Machine-learning estimates, not calculations

HfB12 (110) [Fm-3m] on Cu (110) [Fm-3m] | estimated r²SCAN+rVV10 | work of separation per unit area 4.29 J m-2
Tl (10-11) [P6_3/mmc] on WS2 (0001) [P6_3/mmc] | estimated r²SCAN+rVV10 (remark: this method failed a lab check: work of separation) | work of separation per unit area 0.44 J m-2
PaAs2 (001) [P4/nmm] on ZnAs (010) [Pbca] | estimated r²SCAN+rVV10 (remark: this method failed a lab check: work of separation) | work of separation per unit area 0.9 J m-2
ZrO2 (100) [Pca2_1] on K2PdCl4 (001) [P4/mmm] | estimated r²SCAN+rVV10 | work of separation per unit area 0.26 J m-2
Bi2Te2S (0001) [R-3m] on GaSb (111)B [F-43m] | estimated r²SCAN+rVV10 | work of separation per unit area 0.34 J m-2
BP (111)B [F-43m] on Li2Te (110) [Fm-3m] | estimated r²SCAN+rVV10 | work of separation per unit area 0.74 J m-2
I4/mmm In(001) on Pnma GeS(100) | estimated r²SCAN+rVV10 (remark: this method failed a lab check: work of separation) | work of separation per unit area 0.46 J m-2
ScSb (100) [Fm-3m] on RbSmS2 (0001) [R-3m] | estimated r²SCAN+rVV10 (remark: this method failed a lab check: work of separation) | work of separation per unit area 0.24 J m-2
Pm-3m NiAl(110) on Fm-3m Pb(111) | estimated r²SCAN+rVV10 | work of separation per unit area 1.67 J m-2
Im-3m W(100) on Pm-3m ErMg(111) | estimated r²SCAN+rVV10 | work of separation per unit area 3.62 J m-2
V3Si (110) [Pm-3n] on Cu3TaS4 (110) [P-43m] | estimated r²SCAN+rVV10 (remark: this method failed a lab check: work of separation) | work of separation per unit area 2.7 J m-2
IrO2 (101) [P4_2/mnm] on Ta2C (0001) [P-3m1] | estimated r²SCAN+rVV10 | work of separation per unit area 5.88 J m-2
ScRh3 (111) [Pm-3m] on Cu (100) [Fm-3m] | estimated r²SCAN+rVV10 | work of separation per unit area 3.59 J m-2
Pm-3m VIr3(111) on P63mc BeO(0001)A | estimated r²SCAN+rVV10 (remark: this method failed a lab check: work of separation) | work of separation per unit area 2.53 J m-2
B-terminated ZrB2 (0001) (aluminium diboride structure)–Sr (001) interface | estimated r²SCAN+rVV10 (remark: this method has passed no lab check, and failed one on pairs that react) | interface separation energy 3.03 J m-2
ScPtSb (110) [F-43m] on CaHBr (001) [P4/nmm] | estimated r²SCAN+rVV10 | work of separation per unit area 0.35 J m-2
Na (110) [Im-3m] on LaCu2 (10-10) [P6/mmm] | estimated r²SCAN+rVV10 | work of separation per unit area 1.27 J m-2
PrMg2 (110) [Fd-3m] on SrS (100) [Fm-3m] | estimated r²SCAN+rVV10 (remark: this method failed a lab check: work of separation) | work of separation per unit area 0.78 J m-2
CaZn2P2 (10-11) [P-3m1] on AgScSe2 (10-14) [P-3m1] | estimated r²SCAN+rVV10 | work of separation per unit area 0.84 J m-2
Al (111) [Fm-3m] on FePt (001) [P4/mmm] | estimated r²SCAN+rVV10 | work of separation per unit area 4.56 J m-2
Ir2Si (001) [Pnma] on Ba2NF (10-14) [R-3m] | estimated r²SCAN+rVV10 (remark: this method failed a lab check: work of separation) | work of separation per unit area 2.19 J m-2
CaZrO3 (100) [Pnma] on Bi2Al4O9 (010) [Pbam] | estimated r²SCAN+rVV10 | work of separation per unit area 0.65 J m-2
PtTe (0001) [R-3m] on Ti2GaN (0001) [P6_3/mmc] | estimated r²SCAN+rVV10 | work of separation per unit area 2.67 J m-2
Ti-terminated Ti3SiC2 (0001) (312 MAX structure)–W (110) interface | estimated r²SCAN+rVV10 (remark: this method has passed no lab check, and failed one on pairs that react) | interface separation energy 5.16 J m-2
HfIr3 (111) [Pm-3m] on SnSb2Te4 (0001) [R-3m] | estimated r²SCAN+rVV10 (remark: this method failed a lab check: work of separation) | work of separation per unit area 1.87 J m-2
P63/mmc Ti(10-10) on Pnma Sr2Sn(001) | estimated r²SCAN+rVV10 (remark: this method failed a lab check: work of separation) | work of separation per unit area 1.83 J m-2
R-3m HgIn(10-14) on R3m NiS(10-11) | estimated r²SCAN+rVV10 | work of separation per unit area 1.52 J m-2
Cmce Bi2TeO6(010) on Pnma SrH2(100) | estimated r²SCAN+rVV10 | work of separation per unit area 1.4 J m-2
Pnma HfSi(001) on R-3c Al2O3(01-12) | estimated r²SCAN+rVV10 (remark: this method failed a lab check: work of separation) | work of separation per unit area 1.02 J m-2
Hf2Ge (211) [I4/mcm] on PbClF (001) [P4/nmm] | estimated r²SCAN+rVV10 (remark: this method failed a lab check: work of separation) | work of separation per unit area 1.06 J m-2
Ni2In3 (01-11) [P-3m1] on CaCd2As2 (0001) [P-3m1] | estimated r²SCAN+rVV10 (remark: this method failed a lab check: work of separation) | work of separation per unit area 1.08 J m-2
Pd4S (100) [P-42_1c] on IrO2 (100) [P4_2/mnm] | estimated r²SCAN+rVV10 | work of separation per unit area 2.26 J m-2